Machine-learning estimates, not calculations

monoclinic HfO2 [P21/c], N_i interstitial beside substitutional P on the Hf sublattice by surrogate HSE06 → association energy for P_Hf(+1) + N_i(+3) + 2 h⁺ → P_Hf–N_i(+6) 1.62 eV
silicon, oxygen in place of one silicon atom next to zinc replacing a silicon atom by ML-estimated HSE06 (remark: shallow levels aren't counted) → 0/-1 thermodynamic level below the CBM 0.05 eV
wurtzite GaN [P63mc], Cl on N's site next to Sr on Ga's site by ML-HSE06 → association energy for Cl_N(+2) + Sr_Ga(-1) → Cl_N–Sr_Ga(+1) 1.25 eV
cuprite Cu2O, Ge in interstitial configuration carrying total charge +4 by ML-estimated HSE06 → migration energy 1.07 eV
α-quartz SiO2 [P3221], Sb_Si-V_O pair by estimated HSE06 (remark: shallow levels aren't counted) → transition level above valence band (+1/0) 4.77 eV
zinc-blende ZnS, vacancy-assisted Sn on Zn sites (with V_Zn) in charge state -2 by ML-predicted r2SCAN → migration barrier 1.67 eV
3C-SiC, Si-site Sn with an adjacent Si vacancy with charge 0 by estimated HSE06 → energy barrier for diffusion (excluding formation) 6.08 eV
crystalline InGaZnO4, with Ga and Zn ordered in rows, nearest-neighbor pair of substitutional tin on the indium sublattice and rhenium substituting for indium by ML-estimated HSE06 → binding energy (positive if they attract) (Re_In(+2) + Sn_In(+1) → Re_In–Sn_In(+3)) -0.6 eV
Ga2O3 [C2/m], interstitial Ag atom, q = +2, β-phase by surrogate HSE06 → hopping barrier for long-range diffusion 0.34 eV
monoclinic ZrO2, nearest-neighbour pair of interstitial O and a single Li interstitial by ML-estimated HSE06 → binding energy, neutral complex from neutral partners 2.69 eV
diamond-cubic Ge [Fd-3m], Cr_i-F_i complex by ML-estimated HSE06 → binding energy of the neutral pair 1.39 eV
α-Al2O3 [R-3c], Fe on Al's site next to Zn on Al's site by ML-HSE06 → reaction energy gain for Fe_Al(0) + Zn_Al(-1) → Fe_Al–Zn_Al(-1) 0.13 eV
bixbyite Sc2O3, Mn_Sc-Na_Sc pair by ML-predicted HSE06 → energy gain upon Mn_Sc(-2) + Na_Sc(-2) → Mn_Sc–Na_Sc(-4) -0.96 eV
SiGe, ordered as zinc blende (the real alloy is random), Ga on Si's site next to Sn on Si's site by ML-HSE06 → complex binding energy for total charge -1 -0.02 eV
rutile TiO2, Ta_Ti substitutional defect in the first coordination shell of Mg substituting for Ti by estimated HSE06 → binding energy (Fermi level at the host's own trapped hole's level) 0.14 eV
rock-salt MgO, Be on Mg's site next to interstitial F by ML-predicted HSE06 → binding energy (positive if they attract) (Be_Mg(0) + F_i(0) → Be_Mg–F_i(0)) 0.96 eV